Surrogate-model predictions

When Be on Ga's site next to Sb on Ga's site in β-Ga2O3 is calculated with estimated HSE06, the binding energy for Be_Ga(-1) + Sb_Ga(0) → Be_Ga–Sb_Ga(-1) is 0.27 eV.
We ran estimated HSE06 on the Mn_i defect and one H atom in an interstitial position on neighbouring sites in CuAu-I ordered InGaAs2 (P-4m2) (an ordered alloy) and found that its defect-pair binding energy for H_i(+1) + Mn_i(0) + e⁻ → H_i–Mn_i(0) is 0.44 eV.
We ran estimated HSE06 on the B_Si-C_N complex in β-Si3N4 and found that its pair binding energy (B_Si(0) + C_N(+1) + h⁺ → B_Si–C_N(+2)) is 1.6 eV.
We ran ML-estimated HSE06 on a single Nb atom replacing Ga as a nearest neighbour of the B_Ga substitutional defect in wurtzite GaN and found that its Fermi-level-dependent binding energy at the valence band's top is 0.21 eV.
We ran ML-predicted HSE06 on the nearest-neighbour configuration of the H interstitial and substitutional Br on the Te site in zinc-blende CdTe and found that its binding energy for Br_Te(+1) + H_i(+1) → Br_Te–H_i(+2) is -0.04 eV.
We ran estimated HSE06 on the Si_Ca substitutional defect immediately neighbouring a single As atom replacing F in CaF2 (Fm-3m) and found that its binding energy (attraction positive) for As_F(+4) + Si_Ca(+2) → As_F–Si_Ca(+6) is 0.09 eV.
When Y at a site normally held by Ti adjacent to one B atom in place of a host Ti atom in anatase (TiO2) is calculated with surrogate HSE06, the E_B (neutral) is 1.17 eV.
When one C atom in an interstitial position next to substitutional P on the Al site in sapphire (Al2O3) is calculated with ML-estimated HSE06, the binding energy with pair and constituents neutral is 3.3 eV.